Output of a DFT surrogate for possibly hypothetical materials:

Hf0.43Ta0.32Si0.25O2.16 glass / ML-r2SCAN+rVV10 (remark: a learned potential made the glass) / modulus of elasticity in tension 98 GPa
Al0.63Ti0.19Mg0.18O1.505 glass / ML-r2SCAN with HSE06's shift (remark: a learned potential made the glass; this method failed a lab check) / predicted Tauc gap 4.47 eV
W0.69Sn0.24Ga0.07O2.655 glass / ML-r2SCAN+rVV10 (remark: a learned potential made the glass) / formation energy relative to the pure elements -2.11 eV atom⁻¹
Al0.39Si0.39Ca0.22O1.585 glass / ML-DFT (r2SCAN) (remark: a learned potential made the glass) / static relative permittivity εr 7.28